Machine-learning estimates, not calculations

formula, system, functional, remark, (0/+) level's depth below the conduction band minimum [eV]
zinc(II) oxide, Mn_Zn-Cu_Zn pair, ML-estimated DFT-HSE06, shallow levels aren't counted, 1.58